a TaC(100) contact to single-layer SnS was studied in ML-r2SCAN+rVV10, where its unrelaxed W_sep equals 0.83 J/m^2.
a VTe2 contact to single-layer WSSe (Se side down) was studied in ML-r2SCAN+rVV10, where its unrelaxed W_sep equals 0.29 J/m^2.
Within ML-r2SCAN+rVV10, a Ti2CCl2 contact to single-layer α-In2Se3 (tetrahedral In down) is found to have an unrelaxed W_sep of 0.22 J/m^2.
Within ML-r2SCAN+rVV10, a TiC(100) contact to single-layer BiOBr is found to have an unrelaxed W_sep of 0.33 J/m^2.
monolayer MoSSe (S side down) on Ti2CCl2 was studied in ML-r2SCAN+rVV10, where its unrelaxed W_sep equals 0.30 J/m^2.
Within ML-r2SCAN+rVV10, a Sb(0001) contact to single-layer h-BN is found to have an unrelaxed W_sep of 0.23 J/m^2.
monolayer SnS2 on AuAl2(111) was studied in ML-r2SCAN+rVV10, where its unrelaxed W_sep equals 3.06 J/m^2.
Within ML-r2SCAN+rVV10, a ZrSiTe contact to single-layer WS2 is found to have an unrelaxed W_sep of 0.28 J/m^2.
Within ML-r2SCAN+rVV10, a VTe2 contact to single-layer PtS2 is found to have an unrelaxed W_sep of 0.29 J/m^2.
Within ML-r2SCAN+rVV10, an Ag(110) contact to single-layer WSSe (S side down) is found to have an unrelaxed W_sep of 0.73 J/m^2.
Within ML-r2SCAN+rVV10, monolayer HfS2 on PdBi2 is found to have an unrelaxed W_sep of 0.41 J/m^2.
Within ML-r2SCAN+rVV10, monolayer MoTe2 on Ti3C2Cl2 is found to have an unrelaxed W_sep of 0.26 J/m^2.
a TiS2 contact to single-layer MoSe2 was studied in ML-r2SCAN+rVV10, where its unrelaxed W_sep equals 0.31 J/m^2.
a Ru(10-11) contact to single-layer arsenene was studied in ML-r2SCAN+rVV10, where its unrelaxed W_sep equals 2.89 J/m^2.
a CoSi2(111) contact to single-layer phosphorene was studied in ML-r2SCAN+rVV10, where its unrelaxed W_sep equals 1.28 J/m^2.
a CoSi2(110) contact to single-layer α-In2Se3 (tetrahedral In down) was studied in ML-r2SCAN+rVV10, where its unrelaxed W_sep equals 0.82 J/m^2.
Within ML-r2SCAN+rVV10, a Cr(110) contact to single-layer SnSe2 is found to have an unrelaxed W_sep of 6.41 J/m^2.
a Ta(110) contact to single-layer arsenene was studied in ML-r2SCAN+rVV10, where its unrelaxed W_sep equals 3.23 J/m^2.
an AuAl2(111) contact to single-layer Bi2Te3 was studied in ML-r2SCAN+rVV10, where its unrelaxed W_sep equals 0.73 J/m^2.
Within ML-r2SCAN+rVV10, monolayer SnS on NiTe2 is found to have an unrelaxed W_sep of 0.40 J/m^2.
Within ML-r2SCAN+rVV10, a Rh(110) contact to single-layer PtTe2 is found to have an unrelaxed W_sep of 2.33 J/m^2.
a Hf(0001) contact to single-layer ZrS3 was studied in ML-r2SCAN+rVV10, where its unrelaxed W_sep equals 6.25 J/m^2.
a Pb(111) contact to single-layer Bi2Se3 was studied in ML-r2SCAN+rVV10, where its unrelaxed W_sep equals 0.45 J/m^2.
a NbS2 contact to single-layer SnSe was studied in ML-r2SCAN+rVV10, where its unrelaxed W_sep equals 0.49 J/m^2.